Machine-learning estimates for materials that may not exist (not simulated directly):

1. cubic BAs (111)A covered by Sc (001) (I4/mmm), lattice match 3: ML-r²SCAN+rVV10 with HSE06 band edges (remark: this method failed a lab check) electron barrier height 0.93 eV